Estimated by a model fitted to DFT

F-43m GaAs(100) on P4/nmm SmSF(001)
functional: ML-predicted r2SCAN+rVV10
work of separation: 0.75 J/m²

Li(110)/ZrN(110) interface
functional: ML-predicted r2SCAN+rVV10
remark: this method has passed no lab check, and failed one on pairs that react
work of separation: 2.3 J/m²

Im-3m Na(111) on P-3m1 La2O2S(0001)
functional: ML-predicted r2SCAN+rVV10
remark: this method failed a lab check: work of separation
work of separation: 0.39 J/m²

Pbcn W2C(101) on P6/mmm BaAg5(10-10)
functional: ML-predicted r2SCAN+rVV10
work of separation: 2.79 J/m²

I4/mcm Mo5Si3(110) on Pnma BaCl2(100)
functional: ML-predicted r2SCAN+rVV10
remark: this method failed a lab check: work of separation
work of separation: 0.82 J/m²

CsCl-type ErMg(111) on top of cubic Ge(111)
functional: ML-predicted r2SCAN+rVV10
remark: this method failed a lab check: work of separation
work of separation: 2.65 J/m²

chalcopyrite AgInTe2(110) on top of inverse perovskite K3AuO(110)
functional: ML-predicted r2SCAN+rVV10
work of separation: 0.6 J/m²

rhombohedral Sb(0001) on top of MgCu2-type ZrW2(100)
functional: ML-predicted r2SCAN+rVV10
work of separation: 2.79 J/m²